Machine-learning estimates, not calculations

SiC, vacancy-mediated Sn_C (V_C partner), q = -1, 3C by ML-r2SCAN => migration barrier 5.99 eV